Machine-learning estimates for possibly hypothetical materials (not calculations):

C2PAs3Cl4 (Cmcm) was studied in ML-r2SCAN+rVV10, where its first-order pressure coefficient of the electronic gap equals -100 meV/GPa.